Machine-learning estimates, not calculations

When an Er(0001)/HgI2(001) stack is calculated with estimated r2SCAN+rVV10 (remark: this method failed a lab check: work of separation), the work per unit area to separate the interface into two free surfaces is 2.26 J/m².

We ran estimated r2SCAN+rVV10 on a WSe2(0001)/AuBr(001) stack and found that its work per unit area to separate the interface into two free surfaces is 0.24 J/m².

We ran estimated r2SCAN+rVV10 on Au(001) on VSi2(0001) (remark: this method has passed no lab check, and failed one on pairs that react) and found that its reversible work per unit area to separate the interface into two free surfaces is 2.62 J/m².

When a RbYS2(0001)/Bi2Se3(0001) stack is calculated with estimated r2SCAN+rVV10, the work per unit area to separate the interface into two free surfaces is 0.26 J/m².

When F-43m ZnSe(110) on P63/mmc Al5C3N(0001) is calculated with estimated r2SCAN+rVV10, the work per unit area to separate the interface into two free surfaces is 0.41 J/m².

When a V3S(110)/Tb(0001) stack is calculated with estimated r2SCAN+rVV10, the work per unit area to separate the interface into two free surfaces is 2.92 J/m².

We ran estimated r2SCAN+rVV10 on a Bi2O2Te(103)/Sr2Nb2O7(010) stack and found that its work per unit area to separate the interface into two free surfaces is 0.55 J/m².

When a NiB(010)/Ni3Si(110) stack is calculated with estimated r2SCAN+rVV10, the work per unit area to separate the interface into two free surfaces is 4.02 J/m².